ML-r2SCAN+rVV10 with HSE06 band edges predicts that ZnS(110) (F-43m) contacted by W(100) (Pm-3n) (remark: this method failed a lab check) has an n-type SBH of 1.1 eV.
ML-r2SCAN+rVV10 with HSE06 band edges gives Mg2Sn(110) (Fm-3m) contacted by TaTe4(100) (P4/mcc) (remark: this method failed a lab check) an n-type SBH of 0.2 eV.
ML-r2SCAN+rVV10 with HSE06 band edges gives P-62m TaN(11-20) on P4/nmm Ba2OTe(001) (remark: this method failed a lab check) an n-type SBH of 2.2 eV.
ML-r2SCAN+rVV10 with HSE06 band edges predicts that RbMgP(001) (P4/nmm) contacted by YGe(001) (Cmcm) (remark: this method failed a lab check) has an n-type SBH of 1.1 eV.
ML-r2SCAN+rVV10 with HSE06 band edges predicts that Pb2OClF(010) (Cmme) contacted by Sr(10-10) (P6_3/mmc) (remark: this method failed a lab check) has an n-type SBH of 0.2 eV.
ML-r2SCAN+rVV10 with HSE06 band edges gives CsPbBr3(100) (Pm-3m) contacted by TiN(100) (Fm-3m) (remark: this method failed a lab check) an n-type SBH of -0.5 eV.
ML-r2SCAN+rVV10 with HSE06 band edges gives HfO2(11-1) (P2_1/c) contacted by NiGe(001) (Pnma) (remark: this method failed a lab check) an n-type SBH of 1.7 eV.
ML-r2SCAN+rVV10 with HSE06 band edges predicts that ZnCO3(10-14) (R-3c) contacted by Pd2Si(10-10) (P-62m) (remark: this method failed a lab check) has an n-type SBH of 2.4 eV.
ML-r2SCAN+rVV10 with HSE06 band edges gives HfO2(001) (P4_2/nmc) contacted by CoSi2(110) (Fm-3m) (remark: this method failed a lab check) an n-type SBH of 1.7 eV.
ML-r2SCAN+rVV10 with HSE06 band edges gives Fm-3m Al(110) on P63/mmc LiNbO2(0001) (remark: this method failed a lab check) an n-type SBH of 2.1 eV.
ML-r2SCAN+rVV10 with HSE06 band edges predicts that NaBr(100) (Fm-3m) contacted by Pt(111) (Fm-3m) (remark: this method failed a lab check) has an n-type SBH of 2.6 eV.
ML-r2SCAN+rVV10 with HSE06 band edges gives Fm-3m TiN(100) on Pa-3 ZnS2(100) (remark: this method failed a lab check) an n-type SBH of 0.9 eV.
ML-r2SCAN+rVV10 with HSE06 band edges gives I4/mmm Y2BiO2(101) on P-3m1 SrZn2As2(0001) (remark: this method failed a lab check) an n-type SBH of 0.6 eV.
ML-r2SCAN+rVV10 with HSE06 band edges predicts that Cmcm TiSi2(001) on F-43m BeS(110) (remark: this method failed a lab check) has an n-type SBH of 1.5 eV.
ML-r2SCAN+rVV10 with HSE06 band edges gives Ga2O3(100) (C2/m) contacted by Ti3AlN(110) (Pm-3m) (remark: this method failed a lab check) an n-type SBH of 0.0 eV.
ML-r2SCAN+rVV10 with HSE06 band edges gives SrMg2As2(0001) (P-3m1) contacted by Rh(110) (Fm-3m) (remark: this method failed a lab check) an n-type SBH of 0.7 eV.
ML-r2SCAN+rVV10 with HSE06 band edges predicts that GdAlO3(100) (Pnma) contacted by WN(10-10) (P-6m2) (remark: this method failed a lab check; 4f levels left out) has an n-type SBH of 2.9 eV.
ML-r2SCAN+rVV10 with HSE06 band edges gives HfO2(110) (Fm-3m) contacted by RuO2(110) (P4_2/mnm) (remark: this method failed a lab check) an n-type SBH of 3.3 eV.
ML-r2SCAN+rVV10 with HSE06 band edges gives P4/mmm MnIr(110) on R-3m KNdTe2(0001) (remark: this method failed a lab check; 4f levels left out) an n-type SBH of 1.7 eV.
ML-r2SCAN+rVV10 with HSE06 band edges gives HgCdSe2(112) (P-4m2) [zincblende (110)] contacted by Ti2AlC(0001) (P6_3/mmc) (remark: this method failed a lab check) an n-type SBH of -0.7 eV.
ML-r2SCAN+rVV10 with HSE06 band edges predicts that YOF(0001) (R-3m) contacted by NiGe(001) (Pnma) (remark: this method failed a lab check) has an n-type SBH of 2.9 eV.
ML-r2SCAN+rVV10 with HSE06 band edges predicts that Pmmn Cu3Sn(100) on P4/nmm Ba2OTe(001) (remark: this method failed a lab check) has an n-type SBH of 0.9 eV.
ML-r2SCAN+rVV10 with HSE06 band edges gives Pnma PtSi(011) on Fm-3m GeTe(100) (remark: this method failed a lab check) an n-type SBH of 0.4 eV.
ML-r2SCAN+rVV10 with HSE06 band edges predicts that MgF2(100) (P4_2/mnm) contacted by ZrC(100) (Fm-3m), coincidence cell 2 (remark: this method failed a lab check) has an n-type SBH of 2.3 eV.